a-Y-W-Pb-O (cation ratio Y:W:Pb = 58:34:8) / ML-r2SCAN+rVV10 (remark: a learned potential made the glass) / elastic modulus: 73 GPa
a-Se-Te-Ge-Zr (27 at.% Te, 14 at.% Ge and 10 at.% Zr, balance Se) / ML-r2SCAN+rVV10 (remark: a learned potential made the glass) / elastic modulus: 19.2 GPa
amorphous Al85H15 at 2.136 g/cm³ / ML-r2SCAN+rVV10 (remark: a learned potential made the glass) / elastic modulus: 88 GPa
Ta-Y-B amorphous alloy (19 at.% Y and 4 at.% B, balance Ta, mass density 2.400 g cm⁻³) / ML-r2SCAN+rVV10 (remark: a learned potential made the glass) / elastic modulus: 105 GPa
a-Se-Ga-As (22 at.% Ga and 5 at.% As, balance Se) / ML-r2SCAN+rVV10 (remark: a learned potential made the glass) / elastic modulus: 20.5 GPa
a-Al-La-Ta-O (cation ratio Al:La:Ta = 63:30:7) / ML-r2SCAN+rVV10 (remark: a learned potential made the glass) / elastic modulus: 107 GPa
Pd-Ga amorphous alloy (31 at.% Ga, balance Pd) / ML-r²SCAN (remark: a learned potential made the glass; the modulus is about 15% above a fully relaxed glass's) / elastic modulus: 84 GPa
a-Al₂₄.₉Si₁₇.₃O₂₉.₅N₂₈.₃ / ML-r2SCAN+rVV10 (remark: a learned potential made the glass) / elastic modulus: 187 GPa